formula	method	φBn [eV]
Ti(0001) on top of NaTaO3(010)	ML-r²SCAN+rVV10 with HSE06 band edges	0.07
Pt3Sn(111) on top of baddeleyite-type HfO2(−111)	ML-r²SCAN+rVV10 with HSE06 band edges	2.50
Pt3Sn(111) on top of baddeleyite-type ZrO2(−111)	ML-r²SCAN+rVV10 with HSE06 band edges	2.02
V(110) on top of Si2N2O(110)	ML-r²SCAN+rVV10 with HSE06 band edges	3.51
Hf(0001) on In2O3(110) (bixbyite structure)	ML-r²SCAN+rVV10 with HSE06 band edges	-0.54
Cu(001) on top of CuAlO2(01−12)	ML-r²SCAN+rVV10 with HSE06 band edges	1.65
Ir(001) on top of TiO2-terminated SrTiO3(001)	ML-r²SCAN+rVV10 with HSE06 band edges	0.69
CuZn(110) on top of LaOCl(001)	ML-r²SCAN+rVV10 with HSE06 band edges	2.13
Au(001) on top of YTaO4(−111)	ML-r²SCAN+rVV10 with HSE06 band edges	2.30
Cu(111) on top of MgF2(101)	ML-r²SCAN+rVV10 with HSE06 band edges	3.37
Rh(111) on top of SnO(001)	ML-r²SCAN+rVV10 with HSE06 band edges	-0.06
Pd(111) on top of LaPO4(010)	ML-r²SCAN+rVV10 with HSE06 band edges	4.29
Pd(111) on top of MgO(110)	ML-r²SCAN+rVV10 with HSE06 band edges	3.62
CuAu(101) on top of Li2CO3(001)	ML-r²SCAN+rVV10 with HSE06 band edges	4.33
CuAu(101) on top of Nb2O5(111)	ML-r²SCAN+rVV10 with HSE06 band edges	0.66
Cu3Au(111) on top of LaScO3(010)	ML-r²SCAN+rVV10 with HSE06 band edges	3.40
Cu(111) on SrF2(110) (fluorite structure)	ML-r²SCAN+rVV10 with HSE06 band edges	4.25
Al(111) on top of ZnO(11−20)	ML-r²SCAN+rVV10 with HSE06 band edges	-0.31
NiAl(110) on HfGeO4(001) (scheelite structure)	ML-r²SCAN+rVV10 with HSE06 band edges	1.73
Cu3Au(111) on In2O3(01−12) (corundum structure)	ML-r²SCAN+rVV10 with HSE06 band edges	0.06
Tl(0001) on top of Ta3N5(110)	ML-r²SCAN+rVV10 with HSE06 band edges	0.27
Ir(001) on top of CaO(110)	ML-r²SCAN+rVV10 with HSE06 band edges	2.49
Sn(100) on La-ended La2SiO5(010) (X1 oxyorthosilicate structure)	ML-r²SCAN+rVV10 with HSE06 band edges	2.42
Ta(110) on top of WO3(010)	ML-r²SCAN+rVV10 with HSE06 band edges	-0.17
Cu3Au(111) on ZrO2-ended BaZrO3(001) (cubic perovskite structure)	ML-r²SCAN+rVV10 with HSE06 band edges	1.85
Ta(110) on top of YF3(111)	ML-r²SCAN+rVV10 with HSE06 band edges	3.50
Be(0001) on top of YF3(001)	ML-r²SCAN+rVV10 with HSE06 band edges	4.17
Ni(001) on LaAlO3(10−14) (rhombohedral perovskite structure)	ML-r²SCAN+rVV10 with HSE06 band edges	1.62
Cr(110) on LaPO4(001) (monazite structure)	ML-r²SCAN+rVV10 with HSE06 band edges	2.77
Co(0001) on CaWO4(001) (scheelite structure)	ML-r²SCAN+rVV10 with HSE06 band edges	1.36
Pt3Sn(111) on top of corundum-type Al2O3(01−12)	ML-r²SCAN+rVV10 with HSE06 band edges	4.56
W(110) on Sn-ended SrSnO3(010) (orthorhombic perovskite structure)	ML-r²SCAN+rVV10 with HSE06 band edges	0.32